Task: estimate the ML-r²SCAN result for Sr2SmO3N [Cmcm].
Answer: electron band mass 1.09 m_0

Task: estimate the ML-r2SCAN+rVV10 result for TlPuRbS2Cl4 [Imm2].
Answer: electron band mass 19.8 m_0

Q: What does ML-r2SCAN+rVV10 give for ZnN2F2 [P-3m1]?
A: The electron band mass is 0.81 m_0.

Q: What does ML-r2SCAN+rVV10 give for RbNa2LiI4 [Cmcm]?
A: The electron band mass is 0.34 m_0.

Q: What does ML-r2SCAN, without spin-orbit coupling, over all directions give for PaMgO3 [P42/mnm]?
A: The electron band mass is 5.4 m_0.

Q: What does ML-r2SCAN+rVV10 give for AlCs6Sb3 [P21/m]?
A: The electron band mass is 0.49 m_0.

Q: What does ML-r²SCAN give for AlMgSiN3 [P21]?
A: The electron band mass is 0.36 m_0.

Q: What does ML-r2SCAN+rVV10 give for Sr2CaMg2F10 [P-1]?
A: The electron band mass is 0.56 m_0.

Q: What does ML-r2SCAN+rVV10 give for C10Au9BrN2O4 [P-1]?
A: The electron band mass is 0.94 m_0.

Task: estimate the ML-HSE06 with spin-orbit coupling where it matters, over all directions result for AlInSi2Sb2 [P63mc].
Answer: electron band mass 0.28 m_0

Task: estimate the ML-r2SCAN+rVV10 result for SrCrBHOF7 [P1].
Answer: electron band mass 19.1 m_0

Task: estimate the ML-r²SCAN result for Ca2Cd2As3HO12 [Pnnm].
Answer: electron band mass 0.43 m_0

Q: What does ML-r2SCAN+rVV10 give for C10H6Cu3N16O4 [P-1]?
A: The electron band mass is 19.7 m_0.

Q: What does ML-r2SCAN+rVV10 give for ordered BaTe0.5S0.5 [R-3m]?
A: The electron band mass is 0.43 m_0.

Q: What does ML-r²SCAN give for ZrPdCa2O6 [P21/c]?
A: The electron band mass is 0.70 m_0.

Q: What does ML-r2SCAN+rVV10 give for AsF3 [P4/nmm]?
A: The electron band mass is 0.94 m_0.

Q: What does ML-r²SCAN give for Pd2MnNa2Se6 [C2/m]?
A: The electron band mass is 0.69 m_0.

Q: What does ML-r2SCAN+rVV10 give for InAg2CsCl6 [R3]?
A: The electron band mass is 0.42 m_0.

Q: What does ML-r2SCAN+rVV10 give for Cs3Ge2I4Cl3 [Imm2]?
A: The electron band mass is 0.253 m_0.

Task: estimate the ML-r2SCAN+rVV10 result for Sr6La6Mg3Zr3In2Se27 [P21/c].
Answer: electron band mass 1.38 m_0

Q: What does ML-r2SCAN+rVV10 give for C20H15Br2NO [P-1]?
A: The electron band mass is 6.7 m_0.

Task: estimate the ML-r2SCAN+U+rVV10 result for TiCrBr6 [C2/c].
Answer: electron band mass 4.7 m_0

Task: estimate the ML-r2SCAN+rVV10 result for AlBiCl6 [P21/c].
Answer: electron band mass 3.4 m_0

Q: What does ML-r2SCAN+rVV10 give for Ac2H4Se [R-3m]?
A: The electron band mass is 0.76 m_0.